Estimates, from a fitted model

ML-estimated shear modulus [GPa]
NaAlW2O8 47.5
RbAlGe2O6 45.4
YRh3C0.4218N0.0222 78
Sc2N [R-3m] 64
CGd0.7Dy0.3 [Pbcm] 57
NbSV 84
LaCe3(CoP)8 88
OBr2 6.4
Cd2Al4Ag4P2S15 19.1
SrLiF3 47.1
Mg2Si0.49Sn0.125Ga0.375Bi0.01 [Fm-3m] 35.9
La0.03Ce0.97O1.955 82
NaCeSn2S6 21.9
LaSmO3 62
Na9Fe4Co8Sb3O26 53
Na3GaF6 25.7
SrGd2Al2Te7 18.4
NbCd 57
F 3.52
Si3Sr5O11 46.6
InFe 42.1
Mg2Si0.49Sn0.5Bi0.004Sb0.006 39.6
SiC1.017B0.0138Sn0.0012 184
Ti5Sn2C3 104